Neural-network predictions for known or invented materials

With ML-r²SCAN+rVV10, we obtain for CuTa2S6 [C2/m] a real relative permittivity (n² − k²) at 633 nm of 9.1.